Calculated results with some random noise added

[approximate DFT-HSE06] 2H-tungsten diselenide (P63/mmc, hexagonal), nearest-neighbor Va_W–Ta_W pair (remark: Ta_W–v_W(-3) may not be converged): complex binding energy ((Ta_W-Va_W)′′′ from Ta_W′ + Va_W′′, energy released on pairing) = -0.86 eV
[approximate DFT-HSE06] 4H-silicon carbide (P63mc, hexagonal), N_i center (remark: N_i can rearrange into a lower defect): (0/-1) thermodynamic transition level above the valence band edge = 1.65 eV
[approximate DFT-HSE06] hafnium dioxide (Pca21, orthorhombic), nearest-neighbor Mg_Hf–C_O pair: complex binding energy (Fermi energy at mid-gap, energy released on pairing) = 3.07 eV
[approximate DFT-r2SCAN] θ-aluminium oxide, aluminum-vacancy-assisted migration of aluminum-site yttrium, triply negative: migration barrier along [0 1 0] = 3.41 eV